Estimates, from a fitted model

# ML-estimated band-gap energy [electron-volts]; ML-estimated energy of formation [eV/atom]; ML-estimated bulk modulus [GPa]; ML-estimated highest phonon frequency [cm^-1]
RbInS1.8Se0.2 is 2.94, -1.2, 25.7, 351
S0.9O0.1 (P3_121, no. 152) is 2.76, -0.15, 9.6, 828
CaS3 is 2.41, -1.2, 41.8, 497
B4Si is 1.90, -0.05, 169, 1095
BaOs0.9Mn0.1F6 is 2.32, -2.8, 40.0, 658
HgAg2SeBr2 is 2.09, -0.41, 23.8, 227
Nd0.95Ho0.05NbTeS6 is 1.48, -1.1, 42.0, 442
Cr3ClO4 is 2.59, -2.2, 113, 683
Hg3Sn2Rb2O8 is 2.72, -1.3, 60, 730
AgK5V6Se27 is 1.12, -0.68, 18.1, 370
BaCsSbS4 is 2.74, -1.2, 18.4, 401
Ag2PtF2S2O6 is 2.90, -1.2, 27.1, 1158
CaOSeZn is 3.46, -2.0, 70, 579
AgCe0.02Tb0.98Se0.8S0.6Te0.6 is 1.53, -1.3, 56, 264
Cs2AgBi0.33Sb0.67Br6 is 2.14, -1.2, 22.8, 189
Sc2Ge1.7Si0.3O7 is 5.49, -3.0, 175, 955
CuBNO is 2.19, -1.0, 84, 1392
Mo3Dy2O12 is 3.49, -2.6, 61, 955
HoP3 is 0.83, -0.9, 80, 446
WVNaSe3O3 is 1.39, -1.4, 21.4, 861
La2Fe0.01V0.99CoO6 is 0.32, -3.0, 154, 680
WNb2Cu4O12 is 2.32, -1.9, 90, 914
ErSmS3 is 2.22, -2.3, 81, 331
BiNdSSeO (P4/nmm, no. 129) is 0.59, -1.8, 68, 438
Cu1.95Co0.05Mo3O8 (P6_3mc, no. 186) is 0.85, -1.7, 167, 800
In5Zn4RbTe12 is 1.54, -0.53, 25.7, 205
H4TeBr2O6 is 3.19, -0.76, 18.9, 2302
Bi4SrO7 is 2.82, -1.6, 45.4, 633
Sr0.4Ba1.6ScSbO6 is 4.12, -3.1, 155, 761
K2Mg0.12Ca1.88C3O9 (R3) is 6.66, -2.3, 53, 1424
MgBi38O58 is 3.02, -1.3, 60, 635
Ti0.85Te0.15O2 is 2.99, -2.9, 144, 902